These calculated values have been blurred a little, so none is exact.

The value we adopt for the approximate r2SCAN energy barrier for three-dimensional migration of Sn migration by the vacancy mechanism in TiO2 (I41/amd, anatase, on Ti's site, paired with a vacancy of Ti, charge -4) (remark: The r2SCAN search in 96 sites also met a path whose top is at only about 2.1 eV) is about 2.2 eV.
The entry for Al on Ga's site next to interstitial N in wurtzite GaN (P63mc) records the approximate HSE06 binding energy of the complex (energy released on pairing) for Fermi level at the valence band maximum as about 0.23 eV.
Entry for a substitutional Sc impurity (Ga or In site) at the In₀.₅Ga₀.₅P/GaAs(001) interface (1.56·10¹⁴ at./cm²): approximate r2SCAN energy to transfer the dopant from the GaAs interior to the interface = -0.32 eV.
The approximate r2SCAN result for the energy to transfer the dopant from the GaN interior to the interface of C_N at the In₀.₂₅Ga₀.₇₅N/GaN(0001) interface (2.85·10¹⁴ at./cm²) is -0.23 eV.
With exchange and correlation described by approximate r2SCAN+rVV10 with HSE06 band edges, the conduction band lineup (PtSeS measured from HfSeS) for a bilayer with PtSeS on top of HfSeS is about 0.45 eV.
Our approximate HSE06 estimate of the energy barrier for three-dimensional migration for Au interstitial migration in silicon carbide (SiC) (F4̄3m, 3C, charge state +1) is about 2.00 eV.
For reference, the approximate HSE06 binding energy of the complex (energy released on pairing) for neutral defects for P on Si's site next to a vacancy of Ge in zinc-blende SiGe (F-43m, an ordered alloy) (remark: P_Si–v_Ge(0) can rearrange into a lower defect; P_Si(+1) can rearrange into a lower defect; v_Ge(0) can rearrange into a lower defect) is 1.5 eV.
Approximate r2SCAN puts the lowest energy found relative to the nearest-neighbour configuration for defects 3.97 Å apart in charge state 0 for a defect pair of a Si dopant on a B site and a Si dopant on an As site in cubic boron arsenide at about 0.51 eV.
Note on Ca interstitial migration in silicon nitride (Si₃N₄) (P6₃/m, β-phase, charge state +2): migration energy barrier along the [0 0 1] direction with approximate r2SCAN is about 0.4 eV.
The approximate HSE06 with spin–orbit coupling number for the conduction band lineup (MgS measured from Si₀.₀₉₃₇₅Ge₀.₉₀₆₂₅) of the SiGe (90.625% Ge)/MgS heterojunction on Ge(110) (remark: this method failed a lab check: barrier for electrons) is 0.7 eV.
Density functional theory with approximate HSE06 puts the dopant energy on the Ge sublattice deep inside Si₀.₅Ge₀.₅, relative to the primary interface site for Si₀.₅Ge₀.₅ on (111) Si with Se substitution for either Ge or Si at the interface (1.95·10¹⁴ at./cm²) (remark: the alloy is an ordered stand-in) at -0.01 eV.
The approximate HSE06 binding energy of the complex (energy released on pairing) for neutral defects for a defect pair of a Sc dopant on a Hf site and an Al dopant on a Hf site in hafnium oxide (HfO₂) (Pca2₁) (remark: the host may rearrange around Al_Hf–Sc_Hf(0)) is about 1.28 eV.
Next is Br interstitial migration in titanium dioxide (TiO₂) (I4₁/amd, anatase, charge state -1), where approximate HSE06 puts the migration energy in the (0 0 1) plane at about 1.23 eV.
In the case of a F4̄3m SiC(100)/Pn3̄m SiC₂N₄(100) junction, the conduction band lineup (SiC measured from SiC₂N₄) from approximate r2SCAN+rVV10 with HSE06 band edges is -1.67 eV.
At the approximate HSE06 level, the metastable transition level (3-/4-) below Ec for a defect pair of a Ga dopant on a Hf site and an Al dopant on a Hf site in HZO (HfZrO₄) (Pc, long-range-ordered alloy) (remark: some electrons of Al_Hf–Ga_Hf(-4) may be the host's own; Al_Hf–Ga_Hf(-4) may not be converged) is about 0.45 eV.
The approximate r2SCAN prediction for the three-dimensional diffusion barrier (upper limit) of migration of the N_C–v_C pair in silicon carbide (SiC) (P6₃mc, 4H, charge state -1) is 5.5 eV.
